Estimates from a network trained on simulations for real and hypothetical materials (not first-principles results):

When ordered Ba$_{0.6}$Sr$_{0.4}$Y$_2$Ga$_4$ (Immm) is calculated with ML-DFT-r2SCAN, the plasmonic quality −ε1/ε2 at 633 nm is 0.0.
When Ti$_6$Sb$_2$C (P$\bar{6}$2m) is calculated with ML-DFT-r2SCAN, the plasmonic quality −ε1/ε2 at 633 nm is 0.1.